Machine-learning estimates, not calculations

Crystal, System, Functional, Migration barrier [eV]
InGaZnO4, "Ta atom at an interstitial site in charge state +2, ordered crystalline", ML-predicted r2SCAN, 1.28
SiO2, "P_O + V_O complex [+3], α-quartz", estimated HSE06, 3.55